Estimates, from a fitted model

ML-estimated compression modulus [GPa]
Ca6Pr2Mo4O17 130
MoC 350
TmO 150
TiGeO4 220
As2MgMo9O28Zn6 160
Co1.2Rh1.8O4 [Fd-3m, no. 227] 200
Rb3P (trirubidium phosphide) 14
Cd0.2Hg0.8S [P3221, no. 154] 25